Properties predicted by machine learning for real and hypothetical materials (not calculations).

| formula | space group | theory | plasmonic figure of merit −ε′/ε″ at 633 nm |
|---|---|---|---|
| Pt7Ba2 | C2/m | ML-r2SCAN meta-GGA | 0.19 |
| MoZr2Mg | P4/mmm | ML-r2SCAN meta-GGA | 0.02 |
| Pd2CoZn3 | P4/mmm | ML-r2SCAN meta-GGA | 0.42 |
| BaYMgIn | P4mm | ML-r2SCAN meta-GGA | 0.19 |
| Al16Pt9Eu2 | Immm | ML-r2SCAN meta-GGA | 0.44 |
| Pt5Zn35Sc8 | P2/c | ML-r2SCAN meta-GGA | 0.31 |
| Zn9Al2Mg3La6Sr4 | P4/mmm | ML-r2SCAN meta-GGA | 0.36 |
| Ru2LaSi | Cmcm | ML-r2SCAN meta-GGA | 0.03 |
| Zr3MgCN3 | Pm-3m | ML-r2SCAN meta-GGA | 0.00 |
| Sr3Pt4La | I4/mmm | ML-r2SCAN meta-GGA | 0.08 |
| Ga2Ag2Sr | I4/mmm | ML-r2SCAN meta-GGA | 0.99 |
| AlPd8La3 | R3m | ML-r2SCAN meta-GGA | 0.00 |
| GaPt2Mg3Ca2 | Cm | ML-r2SCAN meta-GGA | 0.82 |
| AlAu4Ca3 | I4/mmm | ML-r2SCAN meta-GGA | 0.88 |
| Co2Fe5Al6Sr2 | P-1 | ML-r2SCAN meta-GGA | 0.12 |
| LaPd4Ag2Pt | R-3m | ML-r2SCAN meta-GGA | 0.14 |
| Ti8C3In2Rh3 | P-3m1 | ML-r2SCAN meta-GGA | 0.02 |
| Ni2Cu3In | P6/mmm | ML-r2SCAN meta-GGA | 0.31 |
| Ba2Mg3Sn4GePt4 | I4mm | ML-r2SCAN meta-GGA | 0.26 |
| Ca6MgGa5 | Cmmm | ML-r2SCAN meta-GGA | 0.53 |
| RuCu3Rb2 | Pmma | ML-r2SCAN meta-GGA | 0.11 |
| Sc2Cu17SiPt2Au4 | R-3m | ML-r2SCAN meta-GGA | 0.45 |
| Ga3InZn3 | P6_3/mmc | ML-r2SCAN meta-GGA | 1.55 |
| Au3CuZn2 | Cmmm | ML-r2SCAN meta-GGA | 2.20 |
| CuGe4 | P4/mmm | ML-r2SCAN meta-GGA | 0.75 |
| Sr2PdIn7 | P4/mmm | ML-r2SCAN meta-GGA | 0.54 |
| AlCu5P | P4/mmm | ML-r2SCAN meta-GGA | 0.45 |
| BiNb5Ca2 | Pbam | ML-r2SCAN meta-GGA | 0.07 |
| V5Si2As | I4/mcm | ML-r2SCAN meta-GGA | 0.05 |
| GaRh4Y2Si3 | P-4m2 | ML-r2SCAN meta-GGA | 0.27 |
| Sc3C2F | Immm | ML-r2SCAN meta-GGA | 0.00 |
| BiSnPt2Sr | P2_1/m | ML-r2SCAN+rVV10 | 0.44 |